ML-r2SCAN+rVV10 gives TbHg(111) (Pm-3m) on a GaGeTe(0001) (R-3m) substrate (remark: this method failed a lab check) a work of separation of 1.3 J m-2.
ML-r2SCAN+rVV10 gives Ni3P(101) (I-4) on a BaSnO3(110) (Pm-3m) substrate, lattice match 4 (remark: this method failed a lab check) a work of separation of 1.7 J m-2.
ML-r2SCAN+rVV10 predicts that Na3OCl(100) (Pm-3m) on a CuGaTe2(110) (I-42d) substrate (remark: this method failed a lab check) has a work of separation of 1.0 J m-2.
ML-r2SCAN+rVV10 predicts that Li(100) (Im-3m) on a Bi2Te3(0001) (R-3m) substrate (remark: this method failed a lab check) has a work of separation of 1.3 J m-2.
ML-r2SCAN+rVV10 predicts that Mo2C(101) (Pbcn) on an YPtSb(110) (F-43m) substrate (remark: this method failed a lab check) has a work of separation of 2.8 J m-2.
ML-r2SCAN+rVV10 gives Ta2N(11-2-1) (P-31m) on an YGe(001) (Cmcm) substrate (remark: this method failed a lab check) a work of separation of 2.7 J m-2.
ML-r2SCAN+rVV10 predicts that NbAs(001) (I41md) on a GdTaO4(001) (P2/c) substrate (remark: this method failed a lab check) has a work of separation of 2.4 J m-2.
ML-r2SCAN+rVV10 gives Ba3SnO(111) (Pm-3m) on a TiC(100) (Fm-3m) substrate (remark: this method failed a lab check) a work of separation of 1.5 J m-2.
ML-r2SCAN+rVV10 predicts that Ta3N5(110) (Cmcm) on a Cu3TaS4(110) (P-43m) substrate (remark: this method failed a lab check) has a work of separation of 1.0 J m-2.
ML-r2SCAN+rVV10 gives Nb(111) (Im-3m) on a GaAs(111)A (F-43m) substrate, lattice match 4 (remark: this method failed a lab check) a work of separation of 3.2 J m-2.
ML-r2SCAN+rVV10 predicts that Ag3Sn(100) (Pmmn) on a HgCdTe2(001) (P-4m2) [zincblende (100)] substrate (remark: this method failed a lab check) has a work of separation of 0.6 J m-2.
ML-r2SCAN+rVV10 predicts that Ti6O(0001) (P-31c) on a CdGeAs2(101) (I-42d) substrate (remark: this method failed a lab check) has a work of separation of 3.0 J m-2.